# Estimates from a network trained on simulations (not simulated directly)

crystal	space group	method	remark	result
HfN12Zr23	Pmm2, orthorhombic	ML-r2SCAN	-	electron-phonon resistivity at 300 K 77 uOhm cm
GeY	Cmcm, orthorhombic	ML-r2SCAN+rVV10	without LO-TO splitting	highest-frequency Γ mode without LO–TO splitting 210 cm⁻¹